# Output of a DFT surrogate for materials that may not exist

At the ML-r²SCAN with HSE06 band edges level, the titanium aluminide/6H-SiC(0001) interface (remark: this method failed a lab check) shows a Φ_Bn of 0.7 eV. At the ML-r²SCAN with HSE06 band edges level, the WNi4/germanium(110) interface (remark: this method failed a lab check) shows a Φ_Bn of 0.6 eV. According to ML-r²SCAN with HSE06 band edges, the ScPd/beryllium telluride (110) interface (remark: this method failed a lab check) has a Φ_Bn of 1.4 eV. At the ML-r²SCAN with HSE06 band edges level, the lanthanum monosulfide/gallium antimonide (100) interface (remark: this method failed a lab check) shows a Φ_Bn of 0.4 eV. According to ML-r²SCAN with HSE06 band edges, CuS on GaN(000-1) (remark: this method failed a lab check) has a Φ_Bn of 2.0 eV. At the ML-r²SCAN with HSE06 band edges level, the nickel arsenide/gallium nitride (0001) interface (remark: this method failed a lab check) shows a Φ_Bn of 0.8 eV. According to ML-r²SCAN with HSE06 band edges, the trimolybdenum silicide/AlGaN2(0001) interface (remark: this method failed a lab check) has a Φ_Bn of 1.6 eV. According to ML-r²SCAN with HSE06 band edges, the CaAu5/F-terminated diamond(111) interface (remark: this method failed a lab check) has a Φ_Bn of 0.7 eV. According to ML-r²SCAN with HSE06 band edges, the MoNi4/CdZnTe2(110) interface (remark: this method failed a lab check) has a Φ_Bn of 0.5 eV. According to ML-r²SCAN with HSE06 band edges, the ZrAg/indium phosphide (110) interface (remark: this method failed a lab check) has a Φ_Bn of 0.3 eV. At the ML-r²SCAN with HSE06 band edges level, the scandium phosphide/4H-SiC(0001) interface (remark: this method failed a lab check) shows a Φ_Bn of 1.5 eV. According to ML-r²SCAN with HSE06 band edges, the Hf2Cu/cadmium sulfide (0001) interface (remark: this method failed a lab check) has a Φ_Bn of -0.2 eV. According to ML-r²SCAN with HSE06 band edges, BeCu on Cd2SeTe(001) (remark: this method failed a lab check) has a Φ_Bn of 0.0 eV. According to ML-r²SCAN with HSE06 band edges, Ca2In on β-Ga2O3(100) (remark: this method failed a lab check) has a Φ_Bn of 0.1 eV. At the ML-r²SCAN with HSE06 band edges level, the niobium trialuminide/aluminum arsenide (001) interface (remark: this method failed a lab check) shows a Φ_Bn of 0.6 eV. At the ML-r²SCAN with HSE06 band edges level, the trinickel boride/SiGe(110) interface (remark: this method failed a lab check) shows a Φ_Bn of 0.7 eV. At the ML-r²SCAN with HSE06 band edges level, the Nb3Sb/InGaAs2(001) interface (remark: this method failed a lab check) shows a Φ_Bn of 0.0 eV. At the ML-r²SCAN with HSE06 band edges level, the nickel disilicide/germanium(100) interface (remark: this method failed a lab check) shows a Φ_Bn of 0.6 eV. At the ML-r²SCAN with HSE06 band edges level, Ca5Au2 on AlGaN2(0001) (remark: this method failed a lab check) shows a Φ_Bn of 1.2 eV. According to ML-r²SCAN with HSE06 band edges, the rhenium/4H-SiC(0001) interface (remark: this method failed a lab check) has a Φ_Bn of 1.5 eV. According to ML-r²SCAN with HSE06 band edges, the AuGa2/O-terminated diamond(100) interface (remark: this method failed a lab check) has a Φ_Bn of 3.5 eV. At the ML-r²SCAN with HSE06 band edges level, the Pd2B/silicon(111) interface, with segregated H (remark: this method failed a lab check) shows a Φ_Bn of 0.6 eV. According to ML-r²SCAN with HSE06 band edges, the dimolybdenum carbide/germanium(100) interface (remark: this method failed a lab check) has a Φ_Bn of 0.6 eV. According to ML-r²SCAN with HSE06 band edges, the pentavanadium trisilicide/AlGaN2(0001) interface (remark: this method failed a lab check) has a Φ_Bn of 1.4 eV. At the ML-r²SCAN with HSE06 band edges level, the Er3Si5/c-BN(110) interface (remark: this method failed a lab check; 4f levels left out) shows a Φ_Bn of 2.6 eV. According to ML-r²SCAN with HSE06 band edges, the AuIn2/aluminum arsenide (001) interface (remark: this method failed a lab check) has a Φ_Bn of 1.1 eV. According to ML-r²SCAN with HSE06 band edges, the tungsten/gallium nitride (000-1) interface (remark: this method failed a lab check) has a Φ_Bn of 1.1 eV. According to ML-r²SCAN with HSE06 band edges, the TaMoN/gallium nitride (000-1) interface (remark: this method failed a lab check) has a Φ_Bn of 1.0 eV. At the ML-r²SCAN with HSE06 band edges level, HfC on c-BN(110) (remark: this method failed a lab check) shows a Φ_Bn of 3.2 eV. According to ML-r²SCAN with HSE06 band edges, LaSn3 on AlN(0001) (remark: this method failed a lab check) has a Φ_Bn of 2.3 eV. At the ML-r²SCAN with HSE06 band edges level, the ScNi/silicon(110) interface, with segregated O (remark: this method failed a lab check) shows a Φ_Bn of 0.3 eV. At the ML-r²SCAN with HSE06 band edges level, ErGa2 on F-terminated diamond(110) (remark: this method failed a lab check; 4f levels left out) shows a Φ_Bn of 0.6 eV.